{"formula": "amorphous Ge36Sb10Te48Se6", "xc": "ML-r2SCAN+D3", "remark": "a learned potential made the glass", "ΔE_form [eV atom⁻¹]": 0.02}
{"formula": "La2O3–SiO2 glass (41.8 mol% La2O3, 58.2 mol% SiO2)", "xc": "ML-r²SCAN", "remark": "a learned potential made the glass", "ΔE_form [eV atom⁻¹]": -3.44}
{"formula": "ordered InAs0.25P0.75", "sg": "P-43m", "case": "Si at the P position (SiP)", "xc": "ML-HSE06", "remark": "further charges may be stable", "(-/0) thermodynamic transition level above the valence band edge [eV]": 0.09}
{"formula": "SrSn0.25Ti0.75O3–LaIn0.5Lu0.5O3 heterointerface (substrate: La0.5Bi0.5InO3(001))", "xc": "an ML model of a dielectric-dependent hybrid+SOC", "remark": "this method failed a lab check", "valence band step from LaIn0.5Lu0.5O3 to SrSn0.25Ti0.75O3 [eV]": -0.02}